A fitted model's guesses for possibly hypothetical materials.

Compound & Space group & Theory & Predicted band gap [eV] \\
\hline
V3O4 & P2 & ML-HSE & 1.3 \\
Bi₂TlLi₂Fr₅Br₆F₈ & I4₁/a, tetragonal & an ML model of an optimally tuned hybrid with spin-orbit coupling & 4.7 \\
Cu₃As₄O₆F₆ & Cm, monoclinic & ML-HSE06 with spin-orbit coupling & 3.8 \\
Al₂AgGeTe₄ & I-42m, tetragonal & ML-HSE & 0.0 \\
calcium titanium tantalum oxide (Ca₃TiTaO₇) & Imm2, orthorhombic & ML-HSE & 0.7 \\
Li2Mg2Te3 & Cmcm & ML-GW (G0W0@r2SCAN) & 4.1 \\
Ba2LiInGa4O10 & P3221 & ML-GW (G0W0@r2SCAN) & 5.1 \\
La₂Ba₂Ge₄O₁₃ & C2/c, monoclinic & ML-HSE & 5.6 \\
Rb₂MoI₆O₁₈ & R-3, rhombohedral & ML-HSE & 2.3 \\
yttrium indium nitride (YInN₂) & Pna2₁, orthorhombic & ML-HSE & 2.5 \\
indium iron oxide (In₉FeO₁₃) & Fm-3m, cubic & ML-HSE & 0.0 \\
LiSi2Sn2Ge11 & P1 & ML-HSE & 0.0 \\
Ta₃WS₆O₂₄ & R3, rhombohedral & ML-HSE & 1.4 \\
SnN2O2F6 & P21/c & ML-HSE & 4.9 \\
gadolinium vanadium hydride (GdVH₆) & R-3, rhombohedral & ML-HSE & 0.6 \\
indium titanium oxide (In₂Ti₄O₉) & Cc, monoclinic & ML-HSE & 1.9 \\